# Neural-network predictions for known or invented materials (not first-principles results)

Formula  Theory  Remark  Result
a-(Ta2O5)0.47(Nb2O5)0.36(Y2O3)0.17  ML-r²SCAN+rVV10  a learned potential made the glass  Young's modulus 83 GPa
single-layer antimonene on an iridium (111) electrode  ML-r²SCAN+rVV10 with HSE06 band edges  this method failed a lab check  electron barrier 1.0 eV